Estimated by a model fitted to DFT

With ML-predicted r2SCAN+rVV10, we obtain for Ac(111) [Fm3̄m] on top of ZnTiO₃(0001) [R3̄] (remark: this method failed a lab check: work of separation) a work per unit area to separate the interface into two free surfaces of 1.98 J/m2.

With ML-predicted r2SCAN+rVV10, we obtain for Cmcm BaPd(010) on Im-3m V(110) a work per unit area to separate the interface into two free surfaces of 1.98 J/m2.

Calculations on IrSi(101) [Pnma] on top of TbHg(110) [Pm3̄m] with ML-predicted r2SCAN+rVV10 yield a work per unit area to separate the interface into two free surfaces of 2.83 J/m2.

Calculations on NiAs(101̄0) [P6₃/mmc] on top of MgO(100) [Fm3̄m] with ML-predicted r2SCAN+rVV10 (remark: this method failed a lab check: work of separation) yield a work per unit area to separate the interface into two free surfaces of 0.47 J/m2.

With ML-predicted r2SCAN+rVV10, we obtain for Pm-3m ScPt3(110) on Pnma NiSi(001) a work per unit area to separate the interface into two free surfaces of 4.19 J/m2.

Calculations on NaCl(100) [Fm3̄m] on top of PbTi₃O₇(001) [P2₁/m] with ML-predicted r2SCAN+rVV10 yield a work per unit area to separate the interface into two free surfaces of 0.41 J/m2.

Calculations on RhSi(100) [P2₁3] on top of ZrB₁₂(100) [Fm3̄m] with ML-predicted r2SCAN+rVV10 yield a work per unit area to separate the interface into two free surfaces of 2.62 J/m2.

With ML-predicted r2SCAN+rVV10, we obtain for Im-3m Ta(100) on Pbcn V2C(111) a work per unit area to separate the interface into two free surfaces of 4.84 J/m2.

With ML-predicted r2SCAN+rVV10, we obtain for a film of Ca(001) on B-terminated TaB₂(0001) (remark: this method has passed no lab check, and failed one on pairs that react) a reversible work per unit area to separate the interface into two free surfaces of 2.93 J/m2.

Calculations on Ccce AuSn4(001) on C2/m NbAs2(10-1) with ML-predicted r2SCAN+rVV10 yield a work per unit area to separate the interface into two free surfaces of 1.19 J/m2.

Calculations on Cu(100) [Fm3̄m] on top of BaTiF₆(112̄0) [R3̄m] with ML-predicted r2SCAN+rVV10 (remark: this method failed a lab check: work of separation) yield a work per unit area to separate the interface into two free surfaces of 0.38 J/m2.

With ML-predicted r2SCAN+rVV10, we obtain for a film of Au(001) on Sc-terminated ScB₂(0001) (remark: this method has passed no lab check, and failed one on pairs that react) a reversible work per unit area to separate the interface into two free surfaces of 3.88 J/m2.

With ML-predicted r2SCAN+rVV10, we obtain for KZnF₃(100) [Pm3̄m] on top of GaGeTe(0001) [R3̄m] a work per unit area to separate the interface into two free surfaces of 0.34 J/m2.

With ML-predicted r2SCAN+rVV10, we obtain for Pm-3m Fe4N(100) on Fm-3m KH(110) (remark: this method failed a lab check: work of separation) a work per unit area to separate the interface into two free surfaces of 1.05 J/m2.

Calculations on Ho(0001) [P6₃/mmc] on top of SrAl₄O₇(100) [C2/c] with ML-predicted r2SCAN+rVV10 (remark: this method failed a lab check: work of separation) yield a work per unit area to separate the interface into two free surfaces of 1.67 J/m2.

Calculations on Ir(100) [Fm3̄m] on top of SrS₂(100) [I4/mcm] with ML-predicted r2SCAN+rVV10 (remark: this method failed a lab check: work of separation) yield a work per unit area to separate the interface into two free surfaces of 2.34 J/m2.

Calculations on GaSb(100) [F4̄3m] on top of NaI(100) [Fm3̄m] with ML-predicted r2SCAN+rVV10 yield a work per unit area to separate the interface into two free surfaces of 0.35 J/m2.

With ML-predicted r2SCAN+rVV10, we obtain for Cu(111) [Fm3̄m] on top of Cr(100) [Im3̄m] a work per unit area to separate the interface into two free surfaces of 2.95 J/m2.

With ML-predicted r2SCAN+rVV10, we obtain for Pd₇Se₄(010) [P2₁2₁2] on top of PbF₂(110) [Fm3̄m] (remark: this method failed a lab check: work of separation) a work per unit area to separate the interface into two free surfaces of 0.61 J/m2.

Calculations on Pm-3m PrMg(100) on I41md NbAs(001) with ML-predicted r2SCAN+rVV10 yield a work per unit area to separate the interface into two free surfaces of 2.88 J/m2.

With ML-predicted r2SCAN+rVV10, we obtain for a film of Ba(110) on Ca-terminated CaZrO₃(010) (remark: this method failed a lab check: a work of adhesion's change between two substrates) a reversible work per unit area to separate the interface into two free surfaces of 0.75 J/m2.

With ML-predicted r2SCAN+rVV10, we obtain for Y₂BiO₂(001) [I4/mmm] on top of La₂Sn₂O₇(100) [Fd3̄m] (remark: this method failed a lab check: work of separation) a work per unit area to separate the interface into two free surfaces of 3.19 J/m2.

With ML-predicted r2SCAN+rVV10, we obtain for Ir(111) on VN(110) (rock salt structure) (remark: this method has passed no lab check, and failed one on pairs that react) a reversible work per unit area to separate the interface into two free surfaces of 3.65 J/m2.

With ML-predicted r2SCAN+rVV10, we obtain for Im-3m W(110) on Pm-3m TbZn(100) a work per unit area to separate the interface into two free surfaces of 3.75 J/m2.

Calculations on Ca₂SnO₄(101) [Pbam] on top of InSb(110) [F4̄3m] with ML-predicted r2SCAN+rVV10 yield a work per unit area to separate the interface into two free surfaces of 0.71 J/m2.

Calculations on Cu(111) [Fm3̄m] on top of Si(110) [Fd3̄m] with ML-predicted r2SCAN+rVV10 (remark: this method failed a lab check: work of separation) yield a work per unit area to separate the interface into two free surfaces of 2.88 J/m2.

With ML-predicted r2SCAN+rVV10, we obtain for Sb(0001) [R3̄m] on top of Y₃Ge₄(001) [Cmcm] a work per unit area to separate the interface into two free surfaces of 0.91 J/m2.

Calculations on PdGe(011) [Pnma] on top of Ca₂AsI(0001) [R3̄m] with ML-predicted r2SCAN+rVV10 (remark: this method failed a lab check: work of separation) yield a work per unit area to separate the interface into two free surfaces of 0.32 J/m2.

With ML-predicted r2SCAN+rVV10, we obtain for V₃B₄(001) [Immm] on top of ZrSi₂(021) [Cmcm] a work per unit area to separate the interface into two free surfaces of 4.1 J/m2.

Calculations on GeTe(100) [Fm3̄m] on top of MgGeAs₂(001) [I4̄2d] with ML-predicted r2SCAN+rVV10 yield a work per unit area to separate the interface into two free surfaces of 0.83 J/m2.

With ML-predicted r2SCAN+rVV10, we obtain for a film of Cu₃Au(111) on TaC(110) (remark: this method has passed no lab check, and failed one on pairs that react) a reversible work per unit area to separate the interface into two free surfaces of 3.62 J/m2.

Calculations on Rh₂P(111) [Fm3̄m] on top of Ni₃Ge(110) [Pm3̄m] with ML-predicted r2SCAN+rVV10 yield a work per unit area to separate the interface into two free surfaces of 4.19 J/m2.